Estimated by a model fitted to DFT

Calculations on the Mn–S complex (Mn_i–S_Si) in diamond cubic Si with ML-estimated HSE06 yield an E_bind for S_Si^× + Mn_i^• -> (S_Si-Mn_i)^• (positive if bound) of 1.56 eV. Calculations on the N–N complex (N_i–N_O) in bixbyite Y2O3 with ML-estimated HSE06 yield an E_bind for N_O^•••• + N_i^•• -> (N_O-N_i)^•••••• (positive if bound) of -1.02 eV. With ML-predicted HSE06, we obtain for the Cr–vacancy complex (Cr_i–V_Si) in 3C-SiC [F-43m] an E_bind for neutral pair from neutral constituents (positive if bound) of 4.67 eV. Calculations on the P–In complex (P_Si–In_Si) in Si2N2O [Cmc2_1] with surrogate HSE06 yield an E_bind for In_Si′ + P_Si′ -> (In_Si-P_Si)′′ (positive if bound) of -0.13 eV. With ML-HSE06, we obtain for the Cu–Be complex (Cu_i–Be_i) in ordered Hf0.5Zr0.5O2 [Pc] (long-range-ordered alloy) an E_bind for Be_i′′ + Cu_i′ -> (Be_i-Cu_i)′′′ (positive if bound) of 0.59 eV. With ML-estimated HSE06, we obtain for O on S's site next to interstitial Cu in 2H-MoS2 [P63/mmc] an E_bind for Fermi energy at mid-gap (positive if bound) of 0.2 eV. Calculations on the Ni–Na complex (Ni_Hf–Na_Hf) in monoclinic HfO2 [P2_1/c] with surrogate HSE06 yield an E_bind for Na_Hf′ + Ni_Hf′′ -> (Na_Hf-Ni_Hf)′′′ (positive if bound) of 0.83 eV. With estimated HSE06, we obtain for Hf on Ga's site next to interstitial Be in wurtzite GaN [P63mc] an E_bind for neutral pair from neutral constituents (positive if bound) of -0.18 eV.